Estimated by a model fitted to DFT

| Crystal | Functional | Ideal work of separation (W_sep) [J/m2] |
|---|---|---|
| P63/mmc Ti3SiC2(0001) on Pbam Ru5Si3(010) | ML-predicted r²SCAN+rVV10 | 5.2 |
| I4/mcm Ta2Ni(110) on P63/mmc V2GaC(0001) | ML-predicted r²SCAN+rVV10 | 5.6 |